CsRbSi2Te4 (Fmm2) / ML-DFT (r2SCAN) / predicted minimum vertical band gap in the presence of SOC: 1.90 eV
CsLiBr2 (P4/nmm) / ML-DD-r2SCANH with spin-orbit coupling / minimum direct energy gap less the fundamental gap with the dielectric-dependent hybrid DD-r²SCANH: 0.008 eV
Zr4SbSeP2 (P-6m2) / ML-DFT (r2SCAN) / T_vis of a 10 nm film: 30.2 %
Ti6ZrScN8 (Fm-3m) / ML-DFT (r2SCAN) / cohesive energy (E_coh): 6.70 eV atom⁻¹
ZnSr8N4 (R-3m) / ML-r2SCAN+rVV10 / interband ε2 at 2 eV: 4.36
NiBi2GeO6 (C2/c) / ML-r2SCAN+U shifted to the HSE06 gap / direct-transition absorption onset at α = 1 × 10⁴ cm⁻¹: 3.90 eV
Pd6Ca5 (P21/c) / ML-r2SCAN+rVV10 / phonon free energy at 200 K: -7.1 meV atom⁻¹
Co6Hf3H8 (I41/a) / ML-DFT (PBEsol) / density of states at the Fermi level: 0.464 per eV per atom
PdGe4O4 (F-43m) / ML-r2SCAN+rVV10 shifted to the HSE06 gap / long-wavelength refractive index: 2.33
Nb5GaCa10O24 (P1) / ML-r2SCAN+SOC / band gap Eg including spin-orbit coupling (r2SCAN): 3.59 eV
tetragonal MnF2 (110) on a cubic Cu (110) substrate, fit 2 / ML-r2SCAN+rVV10 / shortest nearest-neighbour distance across the interface: 2.03 angstrom
MnPb6As7 (R-3) / ML-DFT (r2SCAN) / ρ_calc: 8.06 g/cm^3